# Neural-network predictions for known or invented materials (not first-principles results)

ML-r²SCAN predicts that a-Ge-Si-Ti-O (cation ratio Ge:Si:Ti = 49:31:20) (remark: a learned potential made the glass) has an ε_s of 6.19. ML-HSE predicts that AlMgNaTe₄Zn (Pc, monoclinic) has an estimated band gap of 2.84 eV. ML-HSE predicts that a-Se-Ge-As (33 at.% Ge and 14 at.% As, balance Se) (remark: a learned potential made the glass) has an estimated band gap excluding tail states of 1.97 eV. ML-HSE06 with spin-orbit coupling where it matters predicts that Cd3PI2Cl (Pm) has an electron effective mass m* of 0.225 mₑ. an ML model of a dielectric-dependent hybrid + spin-orbit coupling predicts that the junction between β-Ga₁.₂₅Al₀.₇₅O₃ and β-Al₁.₂₅In₀.₅Ga₀.₂₅O₃, (001) orientation, at the in-plane lattice constant of β-Al₁.₂₅Ga₀.₇₅O₃ (remark: this method failed a lab check) has a hole barrier from the first layer into the second layer of -0.09 eV. ML-r2SCAN+rVV10 with HSE06 band edges predicts that P63mc KSnAs(10-10) on Fm-3m CaO(100) has a hole barrier from the film into the substrate of 3.03 eV. ML-r2SCAN+rVV10 with HSE06 band edges predicts that substitutional calcium on the sodium site in double perovskite Cl₆Cs₂ErNa (optimal growth conditions for forming the defect) (remark: further charges may be stable) has a defect formation energy at mid-gap of -1.51 eV. ML-r2SCANh predicts that CMgN₂ (Cm, monoclinic) (remark: without LO-TO splitting) has a highest-frequency Γ mode without LO–TO splitting of 2242 cm⁻¹. ML-r²SCAN predicts that Sc2Mn5GaSi5Sn (Cmc21) has a shear modulus G of 72 GPa. ML-HSE gives Dy₂HoK₉O₂₁Si₆ (P6₃/mcm, hexagonal) an electronic dielectric constant of 2.59. ML-r²SCAN predicts that a single Sn ↔ Rh site swap in Pt₃Rh₇Sn₂ (P-3m1, trigonal) (charge: 0) has an E_f (close antisite pair) of 0.87 eV. ML-r2SCAN+rVV10 gives bilayer Ta2PtSe6 (remark: this method failed a lab check) a work of separation of 0.343 J m⁻². ML-r²SCAN predicts that V/c-BN(110) has an energy per unit interface area of 2.33 J m⁻². ML-r2SCAN on a learned potential's paths predicts that mercury vacancy hopping in ordered Cd₀.₂Hg₀.₈S (I-4m2, tetragonal) (ion charge: 2, path: the easiest) has a diffusion energy barrier of 0.81 eV. ML-HSE06 + spin-orbit coupling gives the junction between In₀.₁₈₇₅Al₀.₈₁₂₅As₀.₆₂₅P₀.₃₇₅ and Ge₀.₈₇₅Si₀.₁₂₅, (110) orientation, at the in-plane lattice constant of Ge (remark: this method failed a lab check) an electron barrier from the first layer into the second layer of -0.04 eV. ML-r²SCAN gives C₄H₃Cl₄O₄Rb (P-1, triclinic) a shear modulus G of 5.9 GPa. ML-HSE predicts that substitutional aluminum on the zinc site in AsInTeZn (R3m, rhombohedral) (remark: further charges may be stable) has a (+1/0) donor level above the valence band of 1.03 eV. ML-r2SCAN+rVV10 with HSE06 band edges predicts that the rhombohedral IrF₃(10-11)/fluorite CaF₂(110) interface has a hole barrier from the film into the substrate of 3.22 eV. an ML model of a dielectric-dependent hybrid + spin-orbit coupling gives the junction between β-Al₁.₅In₀.₂₅Ga₀.₂₅O₃ and β-Al₀.₂₅In₀.₂₅Ga₁.₅O₃, (−201) orientation, at the in-plane lattice constant of β-Al₀.₇₅Ga₁.₂₅O₃ (remark: this method failed a lab check) an electron barrier from the first layer into the second layer of -0.90 eV. ML-r2SCAN with HSE06 band edges predicts that LaB6 on α-Ga2O3(0001) (remark: this method failed a lab check) has a φ_Bn of 0.25 eV. ML-r²SCAN predicts that Mg₂Nb₂O₈Ta (P-1, triclinic) has a hole mass of 3.3 mₑ. ML-r2SCAN+rVV10 with HSE06 band edges predicts that the orthorhombic Ba₂ZnAs₂(010)/γ-Bi₂MoO₆(100) interface has a hole barrier from the film into the substrate of 2.67 eV. an ML model of a dielectric-dependent hybrid + spin-orbit coupling predicts that the junction between YLuO₃ and LaLuO₃, (001) orientation, at the in-plane lattice constant of Ba₀.₅Sr₀.₅ZrO₃ (remark: this method failed a lab check) has an electron barrier from the first layer into the second layer of 0.37 eV. ML-r²SCAN gives a stack with a mixed oxide of holmium (50%) and thallium (50%) between amorphous SiO₂ and amorphous HfO₂ (remark: a learned potential made the glass; this method failed a lab check; the HfO2 is largely crystalline) a threshold-voltage change (ΔV_TH) of -0.776 V. ML-r²SCAN gives Co₆Mg₄MnNb₂Pd₁₇ (P4/mmm, tetragonal) a bulk modulus B of 159 GPa. ML-r2SCAN+rVV10 gives Pnma LaAsTe(001) on I-42d CuInS2(110) (remark: this method failed a lab check) a work of separation of 0.81 J m⁻². ML-HSE predicts that AlAsLi₂P₂ (P-1, triclinic) has an estimated band gap of 1.38 eV. ML-r2SCAN+rVV10 predicts that ML Bi₂Se₃ contacted by Cu(110) has a work of separation without relaxation of 1.64 J m⁻². an ML model of a dielectric-dependent hybrid + spin-orbit coupling predicts that the junction between β-Ga₂O₃ and β-AlGa₀.₇₅In₀.₂₅O₃, (−201) orientation, at the in-plane lattice constant of β-Al₀.₅Ga₁.₅O₃ (remark: this method failed a lab check) has an electron barrier from the first layer into the second layer of 0.62 eV. ML-r2SCAN+rVV10 with HSE06 band edges predicts that Im-3m W(110) on F-43m ZnSe(110) (remark: this method failed a lab check) has a φ_Bn of 0.21 eV. ML-r2SCAN+rVV10 predicts that the (110) surface of Cu2MgSiO4 (I-42m) has an ionization potential (IP) of 4.79 eV. ML-r2SCAN+rVV10 with HSE06 band edges predicts that an orthorhombic Pd₃Te₂(010) contact on tetragonal ZrO₂(100), fit 2 (remark: this method failed a lab check) has a φ_Bn of 2.45 eV.